Estimated by a model fitted to DFT

Compound	Symmetry	System	Method	Result
alpha-quartz silicon(IV) oxide	P3221	defect pair of an O vacancy defect and a Nb-on-Si substitution	surrogate HSE06	binding energy (positive if they attract) (Nb_Si(+1) + v_O(0) → Nb_Si–v_O(+1)) 0.83 eV
HfZrO4 (hafnium zirconate)	Pc	defect pair of a Re-on-Zr substitution and a N-on-O substitution, ordered arrangement of the alloy atoms	ML-estimated HSE06	binding energy (positive if they attract) (between neutral defects) 2.41 eV
4H-SiC	P63mc	O on C's site next to Sc on Si's site	estimated HSE06	binding energy (positive if they attract) (Fermi level at the valence band's top) 1.94 eV
GaP (gallium monophosphide)	-	defect pair of a Ti-on-Ga substitution and a Ga-on-P antisite	ML-estimated HSE06	binding energy (positive if they attract) (Ga_P(-2) + Ti_Ga(0) → Ga_P–Ti_Ga(-2)) 0.4 eV
anatase titanium(IV) oxide	-	defect pair of an Al-on-Ti substitution and an Ag-on-Ti substitution	ML-HSE06	binding energy (positive if they attract) (Ag_Ti(+1) + Al_Ti(0) → Ag_Ti–Al_Ti(+1)) 0.72 eV
cubic Sc2O3	Ia-3	Na on Sc's site next to interstitial F	estimated HSE06	binding energy (positive if they attract) (Na_Sc(-1) + F_i(0) → Na_Sc–F_i(-1)) 1.54 eV
monoclinic zirconium(IV) oxide	-	defect pair of a W-on-Zr substitution and a Ba-on-Zr substitution	estimated HSE06	binding energy (positive if they attract) (Ba_Zr(-2) + W_Zr(0) → Ba_Zr–W_Zr(-2)) 0.2 eV
rhombohedral perovskite lanthanum aluminium oxide	-	defect pair of a Sn-on-Al substitution and a P-on-O substitution	ML-predicted HSE06	binding energy (positive if they attract) (P_O(+5) + Sn_Al(+1) → P_O–Sn_Al(+6)) -0.64 eV
c-diindium trioxide	-	defect pair of an O vacancy defect and a Ca-on-In substitution	ML-estimated HSE06	binding energy (positive if they attract) (Ca_In(-1) + v_O(+2) → Ca_In–v_O(+1)) 1.02 eV
sapphire (aluminum(III) oxide)	-	defect pair of a Sc-on-Al substitution and a Br-on-O substitution	ML-estimated HSE06	binding energy (positive if they attract) (Br_O(-1) + Sc_Al(-2) → Br_O–Sc_Al(-3)) 1.04 eV
zinc-blende GaAs	F-43m	Hf on Ga's site next to Ta on Ga's site	ML-predicted HSE06	binding energy (positive if they attract) (Hf_Ga(+1) + Ta_Ga(+2) → Hf_Ga–Ta_Ga(+3)) -0.53 eV
GaN (gallium mononitride)	-	defect pair of a Cu interstitial and a Li-on-Ga substitution	surrogate HSE06	binding energy (positive if they attract) (Li_Ga(-1) + Cu_i(+2) → Li_Ga–Cu_i(+1)) 2.89 eV
2H-moly disulfide	P63/mmc	defect pair of a P-on-Mo substitution and a Nb-on-Mo substitution	estimated HSE06	binding energy (positive if they attract) (Nb_Mo(-1) + P_Mo(0) → Nb_Mo–P_Mo(-1)) 0.03 eV
zinc-blende ZnS	-	defect pair of a B-on-Zn substitution and an Ag-on-Zn substitution	surrogate HSE06	binding energy (positive if they attract) (Fermi level at mid-gap) 0.66 eV
cubic boron nitride	-	defect pair of a Zr-on-B substitution and a C-on-B substitution	ML-HSE06	binding energy (positive if they attract) (C_B(+1) + Zr_B(+1) → C_B–Zr_B(+2)) -0.38 eV
β-gallium sesquioxide	C2/m	defect pair of a Cr interstitial and a N-on-O substitution	ML-HSE06	binding energy (positive if they attract) (N_O(0) + Cr_i(+2) → N_O–Cr_i(+2)) 0.98 eV
ceria (CeO2)	Fm-3m	C on O's site next to K on Ce's site	estimated HSE06	binding energy (positive if they attract) (between neutral defects) 5.73 eV
diamond cubic Si	Fd-3m	Ag on Si's site next to interstitial O	estimated HSE06	binding energy (positive if they attract) (Ag_Si(+1) + O_i(0) → Ag_Si–O_i(+1)) 0.64 eV
ZnTe (zinc telluride)	-	defect pair of a Cr interstitial and a N-on-Te substitution	ML-estimated HSE06	binding energy (positive if they attract) (Fermi level at mid-gap) 0.56 eV
sinoite (disilicon dinitride oxide)	-	oxygen–nitrogen divacancy	estimated HSE06	binding energy (positive if they attract) (v_N(+1) + v_O(0) → v_N–v_O(+1)) 0.41 eV
hexagonal La2O3	P-3m1	P on O's site next to Zr on La's site	ML-estimated HSE06	binding energy (positive if they attract) (between neutral defects) 2.96 eV
zinc-blende SiGe	-	defect pair of a Mn interstitial and a F-on-Ge substitution, ordered arrangement of the alloy atoms	estimated HSE06	binding energy (positive if they attract) (between neutral defects) 2.05 eV
rutile germanium(IV) oxide	P42/mnm	defect pair of a Ti-on-Ge substitution and a Sb-on-Ge substitution	ML-HSE06	binding energy (positive if they attract) (between neutral defects) 0.05 eV
rutile SnO2	P42/mnm	Ca on Sn's site next to In on Sn's site	estimated HSE06	binding energy (positive if they attract) (Ca_Sn(-2) + In_Sn(-1) → Ca_Sn–In_Sn(-3)) -0.85 eV
hafnon (hafnium(IV) silicate)	-	defect pair of a Sn-on-Hf substitution and a Ga-on-Si substitution	ML-HSE06	binding energy (positive if they attract) (Fermi level at the valence band's top) 0.11 eV
wurtzite AlN	P63mc	Fe on Al's site next to Ga on Al's site	ML-predicted HSE06	binding energy (positive if they attract) (Fe_Al(0) + Ga_Al(0) → Fe_Al–Ga_Al(0)) -0.02 eV
C-type yttrium sesquioxide	-	defect pair of a N interstitial and a Ge-on-Y substitution	ML-predicted HSE06	binding energy (positive if they attract) (Ge_Y(+1) + N_i(-1) → Ge_Y–N_i(0)) 1.37 eV
InGaZnO4 (indium gallium zinc oxide)	P2/m	defect pair of a Re-on-Zn substitution and a Lu-on-Ga substitution, ordered arrangement of the alloy atoms	ML-estimated HSE06	binding energy (positive if they attract) (Fermi level at the valence band's top) -0.12 eV
2H-tungsten(IV) sulfide	-	defect pair of a Te-on-S substitution and a Mo-on-W substitution	ML-predicted HSE06	binding energy (positive if they attract) (between neutral defects) -0.11 eV
ZrSiO4	I41/amd	P on Si's site next to Ti on Si's site	estimated HSE06	binding energy (positive if they attract) (P_Si(-1) + Ti_Si(-2) → P_Si–Ti_Si(-3)) 0.05 eV
C (carbon)	Fd-3m	defect pair of a substitutional Sb dopant and a substitutional Li dopant	estimated HSE06	binding energy (positive if they attract) (Li_C(-3) + Sb_C(+1) → Li_C–Sb_C(-2)) 3.93 eV
monoclinic HfO2	P21/c	Se on O's site next to Si on Hf's site	ML-estimated HSE06	binding energy (positive if they attract) (Se_O(0) + Si_Hf(-2) → Se_O–Si_Hf(-2)) 1.21 eV